{"compound": "Li3Cd2SbO6", "space_group": "Fddd, no. 70", "system": "antimony self-interstitial", "method": "ML-r2SCAN with HSE06 band edges", "remark": "further charges may be stable", "(−/0) CTL above the VBM [eV]": 3.35}
{"compound": "intermetallic Ti6PtSn", "space_group": "Pm-3, no. 200", "method": "ML-r²SCAN", "plasma energy ħω_p [eV]": 2.32}
{"compound": "ZnMnS3", "space_group": "R-3", "method": "ML-r2SCAN+U", "hole effective mass m_h* [m₀]": 0.96}
{"compound": "CaHf2VO7", "space_group": "C2/c", "method": "ML-HSE", "predicted band gap [eV]": 3.03}
{"compound": "LiSmSi2O6", "space_group": "C2/c, no. 15", "method": "an ML model of an optimally tuned hybrid", "remark": "4f levels left out", "predicted band gap [eV]": 8.59}
{"compound": "rubidium cadmium tin sulfide (Rb2CdSnS4)", "space_group": "I-42m, no. 121", "method": "ML-r²SCAN", "electronic part of the relative permittivity at the r²SCAN level": 4.32}
{"compound": "intermetallic ScZr2Pt2", "space_group": "I4/mmm, no. 139", "method": "ML-r²SCAN", "shear modulus [GPa]": 48.1}
{"compound": "orthorhombic CsO (011)/hexagonal AlN (10-10) junction, coincidence cell 2", "method": "ML-r2SCAN+rVV10", "remark": "this method failed a lab check", "work of separation (WoS) [J/m²]": 0.31}
{"compound": "Pb2VO(PO4)2", "space_group": "P21/c, no. 14", "method": "ML-r2SCAN+U and HSE06", "ε(0)": 17.1}
{"compound": "amorphous 74.9SiO2·18.2SrO·7Y2O3", "method": "ML-r²SCAN", "remark": "a learned potential made the glass", "energy of formation (E_form) [eV per atom]": -3.11}
{"compound": "copper indium gallium selenide (Cu2InGaSe4)", "space_group": "I-4, no. 82", "method": "ML-r²SCAN", "electron band mass [m₀]": 0.074}
{"compound": "amorphous Si0.71Ca0.29O1.308N0.268", "method": "ML-r²SCAN", "remark": "a learned potential made the glass", "zero-frequency dielectric constant": 7.6}
{"compound": "nickel platinum niobium oxide (NiPtNbO6)", "space_group": "P42nm, no. 102", "method": "ML-r2SCAN+U", "plasma energy ħω_p [eV]": 0.76}
{"compound": "zirconium molybdenum nitride (ZrMoN2)", "space_group": "P4/mmm, no. 123", "system": "(001) surface plane", "method": "ML-LDA", "vacuum work function [eV]": 3.16}
{"compound": "KLi2AsSe4", "space_group": "I-42m", "method": "ML-r2SCAN+rVV10", "K_0 [GPa]": 24.8}
{"compound": "BeAlSiO3N", "space_group": "Pca21, no. 29", "method": "ML-r²SCAN", "high-frequency relative permittivity": 2.94}
{"compound": "ZrRu2O6", "space_group": "Pmn21", "system": "neutral O vacancy, O-rich", "method": "ML-r²SCAN", "formation energy E_f [eV]": 3.67}
{"compound": "scandium silver hafnium sulfide (ScAgHfS4)", "space_group": "Imma, no. 74", "method": "ML-r²SCAN", "high-frequency relative permittivity": 7.70}
{"compound": "Au11MoRe2Fe2Mg16", "space_group": "Pmm2, no. 25", "method": "ML-r²SCAN", "K_0 [GPa]": 96}
{"compound": "yttrium copper telluride (YCu3Te3)", "space_group": "R-3, no. 148", "system": "for T = 300 K", "method": "ML-r²SCAN", "κ_L (isotopically pure) [W/(m K)]": 1.01}
{"compound": "Sr2CePuO6", "space_group": "P21/c", "method": "ML-r2SCAN+U", "hole effective mass m_h* [m₀]": 5.7}
{"compound": "I41/amd Sn(110) on I4/mmm SnF4(001)", "method": "ML-r2SCAN+rVV10 with HSE06 band edges", "remark": "this method failed a lab check", "n-type Schottky barrier [eV]": 0.07}
{"compound": "Ti4Si2CN", "space_group": "P-3m1, no. 164", "method": "ML-r²SCAN", "average linear thermal expansivity at T = 300 K [10⁻⁶/K]": 7.6}
{"compound": "lanthanum oxide (La2O3)", "space_group": "Ia-3, no. 206", "system": "aluminum dopant on a lanthanum site", "method": "ML-r2SCAN with HSE06 band edges", "remark": "further charges may be stable", "(0/+) CTL above the VBM [eV]": 1.11}